Machine-learning estimates for possibly hypothetical materials (not calculations)

[ML-r2SCAN] SrPtAs2O7 in Pnma, no. 62: valence-band separation Ev1 − Ev2 = 0.035 eV
[ML-r²SCAN+rVV10] LiTlO in Pmmn, no. 59: valence-band separation Ev1 − Ev2 = 0.492 eV
[ML-r2SCAN] CsK2Ca3H9 in R-3m, no. 166: valence-band separation Ev1 − Ev2 = 0.029 eV
[ML-r²SCAN+rVV10] Mg2PBr in R-3m, no. 166: valence-band separation Ev1 − Ev2 = 0.000 eV
[ML-r²SCAN+rVV10] ScBr2Cl in C2/m, no. 12: valence-band separation Ev1 − Ev2 = 0.161 eV
[ML-r2SCAN] BaCaW2O8 in I-4m2, no. 119: valence-band separation Ev1 − Ev2 = 0.006 eV
[ML-r2SCAN] Rb3Cd2AsO6 in C2/m, no. 12: valence-band separation Ev1 − Ev2 = 0.017 eV
[ML-r²SCAN+rVV10] Am2H12F5N6As in C2/m, no. 12: valence-band separation Ev1 − Ev2 = 0.010 eV
[ML-r2SCAN] CsAgIn2Te4 in C2, no. 5: valence-band separation Ev1 − Ev2 = 0.198 eV
[ML-r2SCAN] CuBeLaS3 in P21/m: valence-band separation Ev1 − Ev2 = 0.178 eV
[ML-r2SCAN] Na7H5O in Cmcm, no. 63: valence-band separation Ev1 − Ev2 = 0.002 eV
[ML-r2SCAN] Rb3SbPa2O9 in P-3m1, no. 164: valence-band separation Ev1 − Ev2 = 0.002 eV
[ML-r²SCAN+rVV10] C3H19AgNa2O12P2 in P-1: valence-band separation Ev1 − Ev2 = 0.035 eV
[ML-r²SCAN+rVV10] Na4In2Te3 in R-3m, no. 166: valence-band separation Ev1 − Ev2 = 0.604 eV
[ML-r²SCAN+rVV10] Rb4AgCl5 in I4, no. 79: valence-band separation Ev1 − Ev2 = 0.004 eV
[ML-r2SCAN] Ho2Se3 in P-3m1, no. 164: valence-band separation Ev1 − Ev2 = 0.442 eV
[ML-r²SCAN+rVV10] ThCd5In2Te12 in P1, no. 1: valence-band separation Ev1 − Ev2 = 0.049 eV
[ML-r²SCAN+rVV10] Cs4Hg3ZnGa4Te12 in C2/c, no. 15: valence-band separation Ev1 − Ev2 = 0.005 eV
[ML-r²SCAN+rVV10] K9AgAsAu3Se9 in P1: valence-band separation Ev1 − Ev2 = 0.110 eV
[ML-r2SCAN] BaMnH9 in P6_3/mmc, no. 194: valence-band separation Ev1 − Ev2 = 0.002 eV
[ML-r2SCAN] Cs2LiGaF6 in R-3m: valence-band separation Ev1 − Ev2 = 0.001 eV
[ML-r²SCAN+rVV10] Ba7Ca7Zn3Cd7As2P14 in Cmc2_1, no. 36: valence-band separation Ev1 − Ev2 = 0.004 eV
[ML-r²SCAN+rVV10] YF5 in I4/m: valence-band separation Ev1 − Ev2 = 0.004 eV
[ML-r2SCAN] Al2TeO6 in P321, no. 150: valence-band separation Ev1 − Ev2 = 0.006 eV